Learned estimates of DFT results for possibly hypothetical materials (not calculations):

Task: estimate the ML-DFT (r2SCAN) result for Ta4W3 [I4/mmm].
Answer: modulus of rigidity (G) 76 GPa

Q: What does ML-r²SCAN with HSE06 band edges give for RuGa on AlGaAs2 (110) (remark: this method failed a lab check)?
A: The electron barrier height is 1.0 eV.

Task: estimate the ML-DFT (r2SCAN) result for BaTi on amorphous SiO2 (remark: a learned potential made the glass; this method failed a lab check).
Answer: effective work function of the metal on the dielectric 2.8 eV

Q: What does ML-DFT (r2SCAN) give for a (101) slab of Ta5Al3In2Sn5O30 [P2_1, #4]?
A: The VBM depth below vacuum is 7.2 eV.

Task: estimate the ML-DFT (r2SCAN) result for BaSr3Mg4Be4Br6Cl18 [P-31c, #163].
Answer: static dielectric constant 7

Q: What does ML-r²SCAN+rVV10 with HSE06 band edges give for hexagonal CrSi2 (10-10) with a cubic SiC2N4 (110) overlayer?
A: The valence band offset (SiC2N4 relative to CrSi2) is -2.2 eV.

Q: What does ML-r²SCAN+rVV10 give for P21/m ZrTe3(001) on P63/mmc Tl(0001) (remark: this method failed a lab check)?
A: The work of separation W_sep is 0.7 J m-2.

Task: estimate the ML-DFT (r2SCAN) result for La3Al3Sn2 [Cmcm].
Answer: estimated bandgap energy 0.0 eV

Task: estimate the ML-DFT (r2SCAN) result for the (001) surface of Ti2NbCrMo [I4/mmm].
Answer: electron work function 3.5 eV

Q: What does ML-r²SCAN+rVV10 with HSE06 band edges give for monolayer α-In2Se3 (octahedral In down) contacted by Td-MoTe2 (remark: this method failed a lab check)?
A: The electron barrier height is -0.2 eV.

Task: estimate the ML-r²SCAN+rVV10 result for C20H15FN2OS [P-1].
Answer: electron effective mass 7 m₀

Q: What does ML-r²SCAN+rVV10 give for wurtz-stannite Cu2HgSiS4 (010) on top of cubic CaS (100) (remark: this method failed a lab check)?
A: The work of separation W_sep is 0.5 J m-2.

Q: What does ML-hybrid DFT (HSE06) give for Ge5Si3O16 [R-3, #148]?
A: The high-frequency relative permittivity is 2.5.

Q: What does ML-DFT (r2SCAN) give for SiO2 covered by Co3Be (remark: a learned potential made the glass; this method failed a lab check)?
A: The effective work function of the metal on the dielectric is 4.2 eV.

Q: What does ML-DFT (r2SCAN) give for LaRuGeO [I-4, #82]?
A: The plasma energy ħω_p is 2.3 eV.

Task: estimate the ML-DFT (r2SCAN) result for ZrCuAs2 [P4/nmm, #129].
Answer: estimated bandgap energy 0.0 eV

Task: estimate the ML-DFT (r2SCAN) result for Sc4Sb3S [P1, #1] (remark: without LO-TO splitting).
Answer: highest Γ-point phonon frequency 284 1/cm

Q: What does ML-DFT (r2SCAN) give for amorphous Si75Al15Ta10 oxide (remark: a learned potential made the glass)?
A: The DC dielectric constant is 4.8.

Task: estimate the ML-r²SCAN+rVV10 result for K2SrF4 [Pbam, #55].
Answer: K_0 40 GPa

Task: estimate the ML-r²SCAN+rVV10 with HSE06 band edges result for P-3m1 Sc2C(01-11) on R-3m KLaTe2(0001) (remark: this method failed a lab check).
Answer: electron barrier height 1.2 eV

Q: What does ML-r²SCAN+rVV10 with HSE06 band edges give for tetragonal NaMgAs (001) with a cubic SrF2 (111) overlayer?
A: The valence band offset (SrF2 relative to NaMgAs) is -6.1 eV.

Task: estimate the ML-DFT (r2SCAN) result for Y2GaAlO6 [Fm-3m].
Answer: E_f -3.2 eV/atom

Task: estimate the ML-r²SCAN+rVV10 with HSE06 band edges result for pyrochlore La2Zr2O7 (110) with a tetragonal CuGaS2 (110) overlayer.
Answer: valence band offset (CuGaS2 relative to La2Zr2O7) 2.2 eV

Q: What does ML-r²SCAN+U give for the (0001) surface of CsCr2OsO6 [P312]?
A: The surface energy γ is 0.3 J m-2.